Calculated results with some random noise added

crystal & symmetry & system & functional & remark & result \\
\hline
4H-silicon carbide & P6$_{3}$mc & nearest-neighbor $\mathrm{Sc_{Si}}$–$\mathrm{Sc_{Si}}$ pair & approximate HSE & - & charge-state transition level (0/1-) referenced to the VBM 0.34 eV \\
monoclinic gallium oxide & - & nearest-neighbor $\mathrm{Ca_{Ga}}$–$\mathrm{N_{O}}$ pair & approximate HSE & Ca_Ga–N_O(+1) has rearranged away from the named sites; the host may rearrange around Ca_Ga–N_O(+1) & charge-state transition level (3+/1+) referenced to the VBM 1.51 eV \\
InGaZnO4 & P2/m & Hf on In's site next to W on In's site, an ordered alloy & approximate HSE & - & E$_{b}$ for $\mathrm{Hf_{In}}$ (q = +1) + $\mathrm{W_{In}}$ (q = +1) ⇌ ($\mathrm{Hf_{In}}$-$\mathrm{W_{In}}$) (q = +2) (energy cost of separating the pair) 0.02 eV \\
orthorhombic hafnium oxide (HfO$_{2}$) & Pca2$_{1}$ & nearest-neighbor $\mathrm{Al_{Hf}}$–$\mathrm{Ti_{Hf}}$ pair & approximate HSE & - & charge-state transition level (0/1-) referenced to the VBM 0.97 eV \\
baddeleyite (zirconia) & - & nearest-neighbor $\mathrm{Sr_{Zr}}$–$\mathrm{Sr_{Zr}}$ pair & approximate HSE & the host may rearrange around Sr_Zr–Sr_Zr(0); the host may rearrange around Sr_Zr–Sr_Zr(-2) & charge-state transition level (0/2-) referenced to the VBM 1.48 eV \\
diamond (carbon) & - & nearest-neighbor $\mathrm{O_{C}}$–$\mathrm{Sn_{C}}$ pair & approximate HSE & - & charge-state transition level (1-/2-) referenced to the VBM 4.86 eV \\
rhombohedral LaAlO3 & R-3c & N on O's site next to N on O's site & approximate HSE & - & E$_{b}$ for neutral pair from neutral constituents (energy cost of separating the pair) 1.03 eV \\
w-aluminum nitride & - & nearest-neighbor $\mathrm{Ti_{Al}}$–$\mathrm{Y_{Al}}$ pair & approximate HSE & - & E$_{b}$ for $\mathrm{Ti_{Al}}$ (q = +1) + $\mathrm{Y_{Al}}$ (q = 0) ⇌ ($\mathrm{Ti_{Al}}$-$\mathrm{Y_{Al}}$) (q = +1) (energy cost of separating the pair) 0.28 eV \\
diamond cubic silicon & - & nearest-neighbor $\mathrm{As_{Si}}$–$\mathrm{As_{Si}}$ pair & approximate HSE & - & E$_{b}$ for $\mathrm{As_{Si}}$ (q = +1) + $\mathrm{As_{Si}}$ (q = +1) + e⁻ ⇌ ($\mathrm{As_{Si}}$-$\mathrm{As_{Si}}$) (q = +1) (energy cost of separating the pair) -0.17 eV \\
wurtzite gallium nitride & P6$_{3}$mc & nearest-neighbor $\mathrm{Be_{Ga}}$–$\mathrm{Si_{Ga}}$ pair & approximate HSE & - & E$_{b}$ for $\mathrm{Be_{Ga}}$ (q = -1) + $\mathrm{Si_{Ga}}$ (q = +1) ⇌ ($\mathrm{Be_{Ga}}$-$\mathrm{Si_{Ga}}$) (q = 0) (energy cost of separating the pair) 0.79 eV \\
bixbyite yttrium oxide & Ia$\bar{3}$ & migration of the Ta interstitial, +2 charge state, unpaired electrons: 3 & approximate HSE & If the spin changes on the way, to 1 unpaired electrons, the barrier in r2SCAN could be as low as 2.12 eV; If the spin changes on the way, to 1 unpaired electrons, the barrier in HSE06 could be as low as 2.26 eV & E$_{m}$ (3D) 2.71 eV \\
sphalerite-type cadmium telluride & - & nearest-neighbor $\mathrm{Ag_{Cd}}$–$\mathrm{As_{Te}}$ pair & approximate HSE & - & charge-state transition level (1-/2-) referenced to the VBM 0.82 eV \\
alpha-alumina & - & nearest-neighbor $\mathrm{Hf_{Al}}$–$\mathrm{V_{O}}$ pair & approximate HSE & - & charge-state transition level (0/1-) referenced to the VBM 6.81 eV \\
HfZrO4 & Pc & La on Hf's site next to a vacancy of O, an ordered alloy & approximate HSE & - & E$_{b}$ for $\mathrm{La_{Hf}}$ (q = -1) + $\mathrm{V_{O}}$ (q = -2) ⇌ ($\mathrm{La_{Hf}}$-$\mathrm{V_{O}}$) (q = -3) (energy cost of separating the pair) 0.24 eV \\
zinc blende ZnTe & F$\bar{4}$3m & migration of the Zr interstitial, +2 charge state, unpaired electrons: 2 & approximate r²SCAN & The search reached its limit of time before it had tried every likely hop, so a lower path is likelier than usual; If the spin changes on the way, to 0 unpaired electrons, the barrier in r2SCAN could be as low as 1.25 eV & E$_{m}$ (3D) 1.94 eV \\
α-quartz silica & - & nearest-neighbor $\mathrm{Mg_{Si}}$–$\mathrm{H_{i}}$ pair & approximate HSE & the host may rearrange around Mg_Si–H_i(+2); the host may rearrange around Mg_Si–H_i(+1) & charge-state transition level (2+/1+) referenced to the VBM 0.5 eV \\